amorphous Mg56Sr26Si18 oxynitride with 18% N / ML-r²SCAN+rVV10 (remark: a learned potential made the glass) / formation energy: -2.6 eV/atom
a-As21Ge19Se60 / ML-r²SCAN+rVV10 (remark: a learned potential made the glass) / formation energy: -0.1 eV/atom
amorphous Hf45Si28Ti27 oxide / ML-r²SCAN+rVV10 (remark: a learned potential made the glass) / formation energy: -3.4 eV/atom
a-Ge48S14Se13Te25 / ML-r²SCAN+rVV10 (remark: a learned potential made the glass) / formation energy: 0.0 eV/atom
B9Fe80Zr11 metallic glass / ML-r²SCAN (remark: a learned potential made the glass) / formation energy: 0.1 eV/atom
amorphous Mo88Mg12 oxide / ML-r²SCAN+rVV10 (remark: a learned potential made the glass) / formation energy: -2.3 eV/atom
a-B2O3-SiO2-WO3 (34.2 mol% B2O3 and 20.1 mol% WO3, balance SiO2) / ML-r²SCAN+rVV10 (remark: a learned potential made the glass) / formation energy: -2.6 eV/atom
a-Ge54Sb15Te31 / ML-r²SCAN+rVV10 (remark: a learned potential made the glass) / formation energy: 0.1 eV/atom
a-SiO2-K2O-P2O5-GeO2 (20.3 mol% K2O, 7.6 mol% GeO2 and 6.3 mol% P2O5, balance SiO2) / ML-r²SCAN+rVV10 (remark: a learned potential made the glass) / formation energy: -2.7 eV/atom
amorphous Ba45La45Y10 oxide / ML-r²SCAN+rVV10 (remark: a learned potential made the glass) / formation energy: -3.3 eV/atom
a-Al0.81La0.12Ca0.07O1.465 / ML-r²SCAN+rVV10 (remark: a learned potential made the glass) / formation energy: -3.3 eV/atom
a-ZrO2-Al2O3 (29 mol% Al2O3, balance ZrO2) / ML-r²SCAN+rVV10 (remark: a learned potential made the glass) / formation energy: -3.5 eV/atom
a-Si0.51Zr0.49OxNy (N/(N+O) = 0.12) / ML-r²SCAN+rVV10 (remark: a learned potential made the glass) / formation energy: -3.0 eV/atom
amorphous Co68B25Al7 / ML-r²SCAN (remark: a learned potential made the glass) / formation energy: 0.0 eV/atom
amorphous Ta40Fe27Al18In15 oxide / ML-r²SCAN+rVV10 (remark: a learned potential made the glass) / formation energy: -2.7 eV/atom
a-La2O3-Lu2O3-HfO2-B2O3 (31.9 mol% HfO2, 20.2 mol% Lu2O3 and 10.9 mol% B2O3, balance La2O3) / ML-r²SCAN+rVV10 (remark: a learned potential made the glass) / formation energy: -3.6 eV/atom
a-Se61Si3Sn25Ti11 / ML-r²SCAN+rVV10 (remark: a learned potential made the glass) / formation energy: -0.5 eV/atom
a-Hf0.94Si0.06OxNy (N/(N+O) = 0.06) / ML-r²SCAN+rVV10 (remark: a learned potential made the glass) / formation energy: -3.6 eV/atom
a-Si0.41H0.38N0.15C0.06 (density 2.322 g/cm³) / ML-r²SCAN+rVV10 (remark: a learned potential made the glass) / formation energy: -0.2 eV/atom
a-Si0.84N0.16 (density 2.289 g/cm³) / ML-r²SCAN+rVV10 (remark: a learned potential made the glass) / formation energy: 0.0 eV/atom
amorphous Ta40Co36Hf24 oxynitride with 50% N / ML-r²SCAN+rVV10 (remark: a learned potential made the glass) / formation energy: -2.0 eV/atom
a-Ge28S15Te57 / ML-r²SCAN+rVV10 (remark: a learned potential made the glass) / formation energy: 0.0 eV/atom
a-Bi2O3-ZnO-TiO2-In2O3 (31.7 mol% ZnO, 30.3 mol% TiO2 and 2.8 mol% In2O3, balance Bi2O3) / ML-r²SCAN+rVV10 (remark: a learned potential made the glass) / formation energy: -1.9 eV/atom
a-As9Sb8Se83 / ML-r²SCAN+rVV10 (remark: a learned potential made the glass) / formation energy: 0.0 eV/atom
a-As7Nb9Si8Te76 / ML-r²SCAN+rVV10 (remark: a learned potential made the glass) / formation energy: 0.0 eV/atom
Bi10Co83Si7 metallic glass / ML-r²SCAN (remark: a learned potential made the glass) / formation energy: 0.1 eV/atom
amorphous Zn62In38 oxide / ML-r²SCAN+rVV10 (remark: a learned potential made the glass) / formation energy: -1.6 eV/atom
amorphous Ta72Y24Ti4 oxide / ML-r²SCAN+rVV10 (remark: a learned potential made the glass) / formation energy: -3.2 eV/atom
amorphous Sb4Te96 / ML-r²SCAN+rVV10 (remark: a learned potential made the glass) / formation energy: 0.1 eV/atom
C5Fe68Ge12Li15 metallic glass / ML-r²SCAN (remark: a learned potential made the glass) / formation energy: 0.1 eV/atom
amorphous Si11Ta89 / ML-r²SCAN+rVV10 (remark: a learned potential made the glass) / formation energy: 0.0 eV/atom
a-C0.55H0.45 (density 1.643 g/cm³) / ML-r²SCAN+rVV10 (remark: a learned potential made the glass) / formation energy: 0.1 eV/atom